At the ML-r2SCAN level, Sc3Nb3Zn8 intermetallic (No. 71) shows a spectral width of the hyperbolic regime of 0.000 eV.

At the ML-r2SCAN level, Ba2Ni2In3 intermetallic (No. 12) shows a spectral width of the hyperbolic regime of 0.000 eV.

According to ML-r2SCAN+rVV10, AlRuCu (P4/nmm) has a spectral width of the hyperbolic regime of 0.000 eV.

At the ML-r2SCAN level, scandium gold silicide (Sc3Au7Si4) (No. 12) shows a spectral width of the hyperbolic regime of 0.000 eV.

At the ML-r2SCAN level, Y2Ni3PdAs4 (P-4m2) shows a spectral width of the hyperbolic regime of 0.000 eV.

At the ML-r2SCAN level, IrCuAl2 intermetallic (No. 123) shows a spectral width of the hyperbolic regime of 0.000 eV.

At the ML-r2SCAN level, silver zinc antimonide (Ag5ZnSb) (No. 123) shows a spectral width of the hyperbolic regime of 0.000 eV.

According to ML-r2SCAN, magnesium palladium silicide (Mg3Pd2Si3) (No. 63) has a spectral width of the hyperbolic regime of 0.000 eV.

According to ML-r2SCAN, strontium platinum germanide (SrPt2Ge) (No. 62) has a spectral width of the hyperbolic regime of 0.000 eV.

At the ML-r2SCAN level, PrIn2Cu9 intermetallic (No. 194) shows a spectral width of the hyperbolic regime of 0.000 eV.

At the ML-r2SCAN level, gadolinium magnesium rhodium boride (Gd2Mg2Rh4B) (No. 139) shows a spectral width of the hyperbolic regime of 0.000 eV.

At the ML-r2SCAN level, Ca2NiPd9 intermetallic (No. 187) shows a spectral width of the hyperbolic regime of 0.000 eV.